Estimated by a model fitted to DFT

Crystal, Space group, Case, Method, Migration enthalpy [eV]
ZrO2, P21/c, "Na migration by the interstitial mechanism, monoclinic, charge +1", surrogate r2SCAN, 2.34